* LiCuAl2S4 in Pc, no. 7, Al vacancy (V_Al) diffusion, ion charge: 1, path: the easiest: ML-r²SCAN on a learned potential's paths activation energy for migration 1.22 eV
* FeAlVO4 in Imma, no. 74, O vacancy (Vac_O) diffusion, path: the easiest: ML-r²SCAN on a learned potential's paths activation energy for migration 1.15 eV
* Sr4HfO6 in R-3c, no. 167, Sr vacancy (V_Sr) diffusion, ion charge: 2, path: the easiest: ML-r²SCAN on a learned potential's paths activation energy for migration 1.55 eV
* indium phosphide in F-43m, no. 216, P hopping between interstitial positions, path: the easiest: ML-r²SCAN+rVV10 on a learned potential's paths activation energy for migration 0.74 eV
* BaTiTe3 in R3m, Ba migration by the vacancy mechanism, charge: 2, path: the easiest: ML-HSE06 on a learned potential's paths activation energy for migration 1.74 eV
* calcium fluoride in P4_2/mnm, no. 136, F vacancy (V_F) diffusion, ion charge: -1, path: the easiest: ML-HSE06 on a learned potential's paths activation energy for migration 0.29 eV
* bismuth selenide in Pnma, no. 62, Se vacancy (V_Se) diffusion, ion charge: -2, path: the easiest: ML-r²SCAN+rVV10 on a learned potential's paths activation energy for migration 0.68 eV
* Zn3GeO in Pm-3m, O migration by the interstitial mechanism, charge: -2, path: the easiest: ML-r²SCAN on a learned potential's paths activation energy for migration 0.52 eV
* tin monoxide in Pnma, no. 62, Sn vacancy (V_Sn) diffusion, ion charge: 2, path: the easiest: ML-r²SCAN+rVV10 on a learned potential's paths activation energy for migration 0.73 eV
* BeRe3N6 in Cmc21, Be migration by the interstitial mechanism, path: the easiest: ML-r²SCAN on a learned potential's paths activation energy for migration 1.00 eV
* MgFeYO4 in R3m, no. 160, Mg vacancy (V_Mg) diffusion, ion charge: 2, path: the easiest: ML-r²SCAN on a learned potential's paths activation energy for migration 1.48 eV
* Y2Hf2Ga3 in C2/m, no. 12, Ga vacancy (V_Ga) diffusion, path: the easiest: ML-r²SCAN on a learned potential's paths activation energy for migration 1.26 eV